Surrogate-model predictions

## Ba<sub>2</sub>ZnAs<sub>2</sub>(010) with a MgSb<sub>2</sub>O<sub>6</sub>(001) overlayer
surrogate r2SCAN+rVV10 results
work of separation: 2.18 J m⁻²

## Pa(101) with a TiTc(100) overlayer
surrogate r2SCAN+rVV10 results
work of separation: 6.19 J m⁻²

## NaRhO<sub>2</sub>(0001) with a Pd<sub>7</sub>Se<sub>4</sub>(110) overlayer
surrogate r2SCAN+rVV10 results
remark: this method failed a lab check: work of separation
work of separation: 1.21 J m⁻²

## BiOBr(001) with a ZnAl<sub>2</sub>S<sub>4</sub>(110) overlayer
surrogate r2SCAN+rVV10 results
work of separation: 0.22 J m⁻²

## Fd-3m NdPt2(111) on P4/mmm CuAu(101)
surrogate r2SCAN+rVV10 results
work of separation: 2.8 J m⁻²

## BaO(100) with a Zr<sub>3</sub>Te(110) overlayer
surrogate r2SCAN+rVV10 results
remark: this method failed a lab check: work of separation
work of separation: 1.73 J m⁻²

## Fd-3m MgRh2O4(100) on F-43m InAs(100)
surrogate r2SCAN+rVV10 results
work of separation: 2.92 J m⁻²

## Cs(111) with a TaO<sub>2</sub>(100) overlayer
surrogate r2SCAN+rVV10 results
work of separation: 0.85 J m⁻²

## P63/mmc C(0001) on F-43m CdSe(100)
surrogate r2SCAN+rVV10 results
remark: this method failed a lab check: work of separation
work of separation: 0.28 J m⁻²

## ZnSe(111)A with an AgCuS(001) overlayer
surrogate r2SCAN+rVV10 results
work of separation: 1.51 J m⁻²

## P63/mmc Ti2AlC(0001) on I-42m Cu2ZnGeSe4(103)
surrogate r2SCAN+rVV10 results
remark: this method failed a lab check: work of separation
work of separation: 3.36 J m⁻²

## Pm-3m LaZn(100) on P-421c Pd4Se(110)
surrogate r2SCAN+rVV10 results
work of separation: 4.06 J m⁻²

## TlInSe<sub>2</sub>(100) with a hexagonal CdS(10-10) overlayer
surrogate r2SCAN+rVV10 results
work of separation: 0.34 J m⁻²

## Fm-3m LaS(100) on F-43m ZnTe(100)
surrogate r2SCAN+rVV10 results
remark: this method failed a lab check: work of separation
work of separation: 1.32 J m⁻²

## Ho<sub>2</sub>O<sub>2</sub>Se(01-11) with a Pt<sub>2</sub>Si(101) overlayer
surrogate r2SCAN+rVV10 results
remark: this method failed a lab check: work of separation
work of separation: 1.09 J m⁻²

## P-4m2 InGaP2(100) [zincblende (110)] on I-42d CuInS2(101)
surrogate r2SCAN+rVV10 results
work of separation: 0.84 J m⁻²

## CrSb(10-10) with a ScGe<sub>2</sub>(010) overlayer
surrogate r2SCAN+rVV10 results
work of separation: 1.59 J m⁻²

## MgAu(100) with a MgPd(111) overlayer
surrogate r2SCAN+rVV10 results
work of separation: 2.53 J m⁻²

## OsP<sub>2</sub>(010) with a hexagonal MoTe<sub>2</sub>(0001) overlayer
surrogate r2SCAN+rVV10 results
work of separation: 0.45 J m⁻²

## TiW(110) [bcc (110)] with a Ni<sub>3</sub>P(110) overlayer
surrogate r2SCAN+rVV10 results
work of separation: 4.26 J m⁻²

## SnF<sub>3</sub>(110) with a Ca<sub>3</sub>SnO(110) overlayer
surrogate r2SCAN+rVV10 results
work of separation: 2.21 J m⁻²

## cubic BN(110) with a ThRh<sub>3</sub>(110) overlayer
surrogate r2SCAN+rVV10 results
remark: this method failed a lab check: work of separation
work of separation: 2.27 J m⁻²

## ScB<sub>12</sub>(110) with a Cr(110) overlayer
surrogate r2SCAN+rVV10 results
work of separation: 5.32 J m⁻²

## SrNiF<sub>6</sub>(11-20) with a Mo<sub>3</sub>Si(111) overlayer
surrogate r2SCAN+rVV10 results
remark: this method failed a lab check: work of separation
work of separation: 3.79 J m⁻²

## Cu3Au(111) on SiO2(101) (α-cristobalite structure)
surrogate r2SCAN+rVV10 results
remark: this method failed a lab check: a work of adhesion's change between two substrates
work of separation: 0.3 J m⁻²

## CuAlS<sub>2</sub>(110) with a LaZn(110) overlayer
surrogate r2SCAN+rVV10 results
remark: this method failed a lab check: work of separation
work of separation: 1.72 J m⁻²

## BaO(100) with a Cu(110) overlayer
surrogate r2SCAN+rVV10 results
remark: this method failed a lab check: work of separation
work of separation: 0.95 J m⁻²

## Fm-3m Al(111) on R-3 MgPdF6(0001)
surrogate r2SCAN+rVV10 results
remark: this method failed a lab check: work of separation
work of separation: 4.6 J m⁻²

## HfSiO<sub>4</sub>(110) with a Th<sub>2</sub>N<sub>2</sub>Te(101) overlayer
surrogate r2SCAN+rVV10 results
work of separation: 0.74 J m⁻²

## TmAu(100) with a TiAl(110) overlayer
surrogate r2SCAN+rVV10 results
work of separation: 2.82 J m⁻²

## I41/amd Sn(101) on F-43m GaSb(110)
surrogate r2SCAN+rVV10 results
remark: this method failed a lab check: work of separation
work of separation: 0.78 J m⁻²

## α-MoB-type MoB(112)–Ag(001) interface
surrogate r2SCAN+rVV10 results
remark: this method has passed no lab check, and failed one on pairs that react
work of separation: 2.32 J m⁻²